NiZnAl$_{4}$ in I4/mcm, #140 was studied in ML-HSE06 hybrid DFT, where its estimated fundamental gap including spin–orbit effects equals 0.0 eV.

Sr$_{3}$Ti$_{2}$Nb$_{4}$S$_{2}$O$_{23}$ in P4bm, #100 was studied in ML-r2SCAN shifted to the HSE06 gap, where its n$_{∞}$ equals 2.0.

Within ML-r2SCAN+U, ZnF$_{2}$O$_{4}$ in I4$_{1}$/amd, #141 (at a temperature of 300 K) is found to have a heat-capacity-weighted anharmonic phonon linewidth as a percentage of frequency of 5.6.

AgAuSe$_{3}$S in P2$_{1}$/m, #11 was studied in ML-r2SCAN shifted to the HSE06 gap, where its direct absorption edge (α = 10 μm⁻¹) equals 1.5 eV.